Estimated by a model fitted to DFT

crystal  symmetry  case  theory  result
theta-aluminum oxide  -  (Alᵢ + V_O) complex  surrogate HSE06  binding energy (V_O⁰ + Alᵢ³⁺ → (V_O–Alᵢ)³⁺, positive if bound) 1.33 eV
zinc-blende boron nitride  -  (Si_B + Ga_B) complex  ML-HSE06  binding energy (p-type limit, EF = Ev, positive if bound) -0.09 eV
rutile (titanium dioxide)  -  (Hᵢ + Ca_Ti) complex  estimated HSE06  binding energy (Ca_Ti²⁻ + Hᵢ¹⁺ → (Ca_Ti–Hᵢ)¹⁻, positive if bound) 0.15 eV
4H-silicon carbide  P6₃mc, #186  (Mg_C + Ga_Si) complex  estimated HSE06  binding energy (Ga_Si¹⁻ + Mg_C⁰ → (Ga_Si–Mg_C)¹⁻, positive if bound) 0.59 eV
m-hafnia  -  (Liᵢ + Y_Hf) complex  surrogate HSE06  binding energy (neutral defects, positive if bound) 5.28 eV
low quartz (silica)  -  (Zn_Si + Ge_Si) complex  ML-HSE06  binding energy (Ge_Si⁰ + Zn_Si⁰ → (Ge_Si–Zn_Si)⁰, positive if bound) 0.26 eV
GaN (gallium nitride)  -  (Mg_Ga + Cl_N) complex  ML-predicted HSE06  binding energy (neutral defects, positive if bound) 4.14 eV
zinc-blende GaAs  F-43m  Fe on Ga's site next to Mg on Ga's site  ML-HSE06  binding energy (p-type limit, EF = Ev, positive if bound) 0.2 eV
bixbyite indium(III) oxide  -  (Cuᵢ + N_O) complex  ML-HSE06  binding energy (neutral defects, positive if bound) 1.67 eV
Cu2O  Pn-3m  Sc on Cu's site next to a vacancy of O  estimated HSE06  binding energy (p-type limit, EF = Ev, positive if bound) 0.06 eV
Si (silicon)  -  (Ta_Si + O_Si) complex  surrogate HSE06  binding energy (n-type limit, EF = Ec, positive if bound) 2.1 eV
C (carbon)  Fd3̄m, #227  (Si_C + B_C) complex  ML-predicted HSE06  binding energy (B_C¹⁻ + Si_C⁰ → (B_C–Si_C)¹⁻, positive if bound) -1.37 eV
zircon-type hafnium silicate  -  (Nb_Si + N_O) complex  ML-predicted HSE06  binding energy (N_O¹⁺ + Nb_Si¹⁺ → (N_O–Nb_Si)²⁺, positive if bound) 0.08 eV
2H-WSe2  P63/mmc  Be on W's site next to interstitial Na  ML-HSE06  binding energy (n-type limit, EF = Ec, positive if bound) 1.71 eV
rutile SnO2  P42/mnm  Hf on Sn's site next to interstitial F  ML-HSE06  binding energy (Hf_Sn⁰ + Fᵢ¹⁻ → (Hf_Sn–Fᵢ)¹⁻, positive if bound) 0.45 eV
InGaZnO₄ (IGZO)  P2/m, #10  (V_In + Ta_In) complex, ordered alloy structure  surrogate HSE06  binding energy (Ta_In²⁺ + V_In²⁻ → (Ta_In–V_In)⁰, positive if bound) 2.05 eV
HfZrO₄ (HZO)  Pc, #7  (Zr_Hf + Ag_Hf) complex, ordered alloy structure  surrogate HSE06  binding energy (neutral defects, positive if bound) 0.14 eV
monoclinic gallium(III) oxide  -  (V_O + Mo_Ga) complex  ML-predicted HSE06  binding energy (Mo_Ga¹⁺ + V_O⁰ → (Mo_Ga–V_O)¹⁺, positive if bound) 0.3 eV
beta-silicon nitride  -  (Te_N + P_Si) complex  ML-predicted HSE06  binding energy (P_Si³⁻ + Te_N¹⁻ → (P_Si–Te_N)⁴⁻, positive if bound) 1.76 eV
zinc-blende AlAs  F-43m  Ga on As's site next to interstitial Cu  ML-HSE06  binding energy (EF = Ev + Eg/2, positive if bound) 0.86 eV
alpha-quartz GeO2  P3121  Li on Ge's site next to interstitial Cl  ML-estimated HSE06  binding energy (Li_Ge³⁻ + Clᵢ¹⁺ → (Li_Ge–Clᵢ)²⁻, positive if bound) 4.04 eV
wurtzite BeO  P63mc  Br on O's site next to Ti on Be's site  ML-predicted HSE06  binding energy (Br_O¹⁺ + Ti_Be²⁺ → (Br_O–Ti_Be)³⁺, positive if bound) -1.27 eV
monoclinic ZrO2  P21/c  As on Zr's site next to B on Zr's site  ML-estimated HSE06  binding energy (As_Zr¹⁺ + B_Zr²⁺ → (As_Zr–B_Zr)³⁺, positive if bound) 0.52 eV
AlN (aluminum nitride)  -  (V_N + Mn_Al) complex  ML-estimated HSE06  binding energy (EF = Ev + Eg/2, positive if bound) 1.52 eV
zinc-blende GaSb  F-43m  Ge on Ga's site next to Si on Sb's site  ML-estimated HSE06  binding energy (Ge_Ga¹⁺ + Si_Sb¹⁻ → (Ge_Ga–Si_Sb)⁰, positive if bound) 0.34 eV